Approximate values from a learned model for materials that may not exist:

We ran ML-r²SCAN on the Fe5Si3/Si (001) interface, with interfacial Pt and found that its interface energy is 1.4 J/m².
We ran ML-r2SCAN and HSE06 on ordered Na0.25Li1.75CdP4O12 [P-1, #2] and found that its static permittivity is 7.
We ran ML-r²SCAN on amorphous (La2O3)0.538(Ga2O3)0.221(B2O3)0.163(ZrO2)0.077 (remark: a learned potential made the glass) and found that its static dielectric constant is 19.
When amorphous Fe78B12C10 is calculated with ML-r²SCAN (remark: a learned potential made the glass; the modulus is about 15% above a fully relaxed glass's), the Young's modulus is 174 GPa.
We ran ML-r2SCAN+rVV10 with HSE06 band edges on K(110) on MoO3(100) (molybdite structure) and found that its electron barrier is 0.3 eV.
We ran ML-r²SCAN on Mg5Au4Ge [P4/mmm, #123] and found that its energy of formation is -0.5 eV per atom.
When a Ba vacancy defect in Ba3Sc2UO9 [P-3m1, #164] is calculated with ML-r2SCAN with HSE06 band edges (remark: further charges may be stable), the transition level above valence band (+1/0) is 0.6 eV.
We ran ML-r²SCAN on a dilute Ir solute in Cu [Fm-3m] and found that its heat of solution from its element is 0.3 eV.
We ran ML-r²SCAN on a neutral Mo vacancy defect in MoHg2 [P6422, #181] (Mo-rich) and found that its defect formation energy is 0.4 eV.
We ran ML-r2SCAN+rVV10 on Ba4Si4Bi2Se7 [P212121, #19] and found that its estimated band gap is 1.4 eV.
When Mg4Ge4RuPt7 [P-43m, #215] is calculated with ML-vdW-DF-cx, the energy of formation is -0.5 eV per atom.
We ran an ML model of a dielectric-dependent hybrid + spin-orbit coupling on the Ba0.5Pb0.5Zr0.5Ge0.5O3/BaTiO3 heterojunction, coherently strained to (001)-oriented Ca0.5Pb0.5Zr0.5Sn0.5O3 (remark: this method failed a lab check) and found that its electron barrier from the first layer into the second is -1.6 eV.